# Learned estimates of DFT results for real and hypothetical materials

With ML-r2SCAN+rVV10, we obtain for Va_Te× in Ag3Cd2Al3Te8 (space group R3, no. 146) (μ_Te at the Te-rich limit) a defect formation energy of 2.34 eV.
With ML-DFT-r2SCAN, we obtain for Va_Ag× in AgTlO2 (space group R-3m, no. 166) (μ_Ag at the Ag-rich limit) a defect formation energy of 1.41 eV.
With ML-DFT-r2SCAN, we obtain for Va_Er× in Er4Co7Ge6 (space group Im-3m, no. 229) (μ_Er at the Er-rich limit) a defect formation energy of 3.75 eV.
Calculations on Va_O× in AmCaRu2O7 (space group Imma, no. 74) (μ_O at the O-rich limit) with ML-DFT-r2SCAN yield a defect formation energy of 2.89 eV.
With ML-r2SCAN+rVV10, we obtain for Va_S× in Sn5Bi2S8 (space group P-3m1, no. 164) (μ_S at the S-rich limit) a defect formation energy of 1.60 eV.
Calculations on Va_O× in Sn2TiO6 (space group P4_2/mnm, no. 136) (μ_O at the O-rich limit) with ML-r2SCAN+U yield a defect formation energy of 4.33 eV.
With ML-DFT-r2SCAN, we obtain for a neutral N vacancy in SrCa3N2Br2 (space group Pm) (N-rich) a defect formation energy of 3.44 eV.
Calculations on a neutral S vacancy in AsGa2S4 (space group P4/nnc) (S-rich) with ML-r2SCANh yield a defect formation energy of 2.38 eV.